Learned estimates of DFT results

cubic NbCrMnSi [F-43m] was studied in ML-r2SCAN, where its d ln μ/d ln V of the magnetic moment μ equals 2.49. Within ML-r²SCAN+U, MgNi5BRhO11 [I4/m] is found to have a d ln μ/d ln V of the magnetic moment μ of 0.69. Within ML-r2SCAN, Zr5RuSb3 [P63/mcm] is found to have a d ln μ/d ln V of the magnetic moment μ of 5.45. Within ML-r²SCAN+U, SrNi2V2S8 [R-3] is found to have a d ln μ/d ln V of the magnetic moment μ of 0.44. orthorhombic CaYIrGa [Amm2] was studied in ML-r2SCAN, where its d ln μ/d ln V of the magnetic moment μ equals 0.94. Within ML-r2SCAN, tetragonal VNi9Al2 [P4/mmm] is found to have a d ln μ/d ln V of the magnetic moment μ of 1.90. Within ML-r²SCAN+rVV10, orthorhombic La2MnPtSe5 [Cmc21] is found to have a d ln μ/d ln V of the magnetic moment μ of 0.20. tetragonal LaYCr4Si4 [P4/mmm] was studied in ML-r2SCAN, where its d ln μ/d ln V of the magnetic moment μ equals 0.92. rhombohedral SrMnTi2O6 [R3] was studied in ML-r²SCAN+U, where its d ln μ/d ln V of the magnetic moment μ equals 0.09. Within ML-r2SCAN, cubic Hf3MnSn10 [Pm-3m] is found to have a d ln μ/d ln V of the magnetic moment μ of 0.96. tetragonal DyMn6As6 [P-4] was studied in ML-r2SCAN (remark: 4f moments left out), where its d ln μ/d ln V of the magnetic moment μ equals 0.75. Within ML-r2SCAN, tetragonal Ga3Co6Ni2Rh [P4/mmm] is found to have a d ln μ/d ln V of the magnetic moment μ of 0.75. Within ML-r²SCAN+rVV10, BaYIr [P4/mmm] is found to have a d ln μ/d ln V of the magnetic moment μ of -0.08. Within ML-r²SCAN+rVV10, La5FeBi2 [Pnma] is found to have a d ln μ/d ln V of the magnetic moment μ of 1.94. tetragonal PdNiFe5 [I41md] was studied in ML-r2SCAN, where its d ln μ/d ln V of the magnetic moment μ equals 0.41. trigonal Pb3PrMo2O9 [P-3m1] was studied in ML-r²SCAN+U (remark: 4f moments left out), where its d ln μ/d ln V of the magnetic moment μ equals 0.38.